Estimated by a model fitted to DFT

ML-r²SCAN+rVV10 run on cubic CaO(100) with a hexagonal Pd2Si(10-10) overlayer (remark: this method failed a lab check: work of separation) finished: work of separation = 1.23 J/m²
ML-r²SCAN+rVV10 run on CrB-type YSi(010)/Ga(010) interface (remark: this method has passed no lab check, and failed one on pairs that react) finished: work of separation = 1.9 J/m²
ML-r²SCAN+rVV10 run on P21/m HfTe3(001) on Pm-3m SrMg(111) finished: work of separation = 1.37 J/m²
ML-r²SCAN+rVV10 run on hexagonal VP(10-10) with a hexagonal ZrNi3(0001) overlayer finished: work of separation = 3.37 J/m²
ML-r²SCAN+rVV10 run on orthorhombic Ca2Si(001) with a cubic Mo3Si(100) overlayer (remark: this method failed a lab check: work of separation) finished: work of separation = 2.32 J/m²
ML-r²SCAN+rVV10 run on orthorhombic FeSe2(101) with a cubic BaSnO3(110) overlayer finished: work of separation = 0.98 J/m²
ML-r²SCAN+rVV10 run on cubic V3Ge(111) with an orthorhombic ZrPtGe(001) overlayer finished: work of separation = 4.39 J/m²
ML-r²SCAN+rVV10 run on I-42m Cu2HgSiTe4(110) on R3m CsGeI3(11-20) finished: work of separation = 0.3 J/m²
ML-r²SCAN+rVV10 run on tetragonal MnAl(001) with a fcc Rh(100) overlayer finished: work of separation = 6.04 J/m²
ML-r²SCAN+rVV10 run on cubic TiCoSb(110) with a cubic NbO(100) overlayer (remark: this method failed a lab check: work of separation) finished: work of separation = 3.13 J/m²
ML-r²SCAN+rVV10 run on rhombohedral RbLuSe2(10-14) with a hexagonal Be(10-10) overlayer (remark: this method failed a lab check: work of separation) finished: work of separation = 0.69 J/m²
ML-r²SCAN+rVV10 run on anti-anatase-type Mo2N(001)/Na(110) interface (remark: this method has passed no lab check, and failed one on pairs that react) finished: work of separation = 1.16 J/m²
ML-r²SCAN+rVV10 run on L12 CuAu3(110) with a TiSi2(021) [Cmcm] overlayer finished: work of separation = 2.62 J/m²
ML-r²SCAN+rVV10 run on rhombohedral LaAlO3(0001) with a tetragonal Ir3Si(101) overlayer (remark: this method failed a lab check: work of separation) finished: work of separation = 1.39 J/m²
ML-r²SCAN+rVV10 run on P63/mmc Cd(0001) on Cmmm BiTi8O7(010) finished: work of separation = 1 J/m²
ML-r²SCAN+rVV10 run on orthorhombic CaAg(111) with a cubic VN(100) overlayer finished: work of separation = 1.45 J/m²
ML-r²SCAN+rVV10 run on MoSi2-type TaNi2(001) with a hcp Os(10-11) overlayer finished: work of separation = 5.38 J/m²
ML-r²SCAN+rVV10 run on cubic InP(110) with a L12 CuAu3(100) overlayer (remark: this method failed a lab check: work of separation) finished: work of separation = 1.75 J/m²
ML-r²SCAN+rVV10 run on α-Pt2Si(101) with an orthorhombic Zr3AlN(010) overlayer finished: work of separation = 4.21 J/m²
ML-r²SCAN+rVV10 run on TaN-ended ε-Fe2N-type Ta2N(10−11)/Ir(001) interface (remark: this method has passed no lab check, and failed one on pairs that react) finished: work of separation = 4.33 J/m²
ML-r²SCAN+rVV10 run on hexagonal Sc5Si3(10-10) with a tetragonal CoPt(101) overlayer finished: work of separation = 4.13 J/m²
ML-r²SCAN+rVV10 run on scheelite-type CaZnF4(001) with a cubic Si(100) overlayer finished: work of separation = 1 J/m²
ML-r²SCAN+rVV10 run on tetragonal Sr2ZnN2(110) with a hexagonal Mg(10-10) overlayer (remark: this method failed a lab check: work of separation) finished: work of separation = 1.14 J/m²
ML-r²SCAN+rVV10 run on P6222 NbSi2(0001) on R-3m NaHF2(01-12) (remark: this method failed a lab check: work of separation) finished: work of separation = 0.81 J/m²